Crystal, Space group, Case, Method, Remark, Ionization energy [eV]
Y2O2SiN2, "P6_3/mmc, hexagonal", "(10-11)-oriented surface, from the bulk band edges", ML-r2SCAN, -, 4.27
AlInCa2S5, "P1, triclinic", "(111)-oriented surface, from the bulk band edges", ML-r2SCAN, -, 6.09
Mg2SrN2, "P-3m1, trigonal", "(10-10)-oriented surface, from the bulk band edges", ML-r2SCAN, -, 2.32
Y4Ba3O9, "R3, rhombohedral", "(13-41)-oriented surface, from the bulk band edges", ML-HSE06, -, 4.75
Gd2Ge2O7, C2/m, "(110) surface, from the bulk band edges", ML-r2SCAN, -, 7.05
SnAg2BaSe4, "I222, orthorhombic", "(001)-oriented surface, from the bulk band edges", ML-HSE06, -, 4.84
ZrPb2O6, "P4_2/mnm, tetragonal", "(001)-oriented surface, from the bulk band edges", ML-HSE06, -, 7.31
HfDySbO6, "P-31c, trigonal", "(0001)-oriented surface, from the bulk band edges", ML-HSE06, 4f levels left out, 7.98
AgYCa2Te4, "I4/mmm, tetragonal", "(001)-oriented surface, from the bulk band edges", ML-HSE06, -, 4.90
InFe4CuO7, "P2_1, monoclinic", "(10-1)-oriented surface, from the bulk band edges", ML-r²SCAN+U, -, 4.95
Li5CuS3, C2/c, "(110) surface, from the bulk band edges", ML-HSE06, -, 4.46
AlRaF5, "P2_12_12_1, orthorhombic", "(001)-oriented surface, from the bulk band edges", ML-HSE06, -, 8.75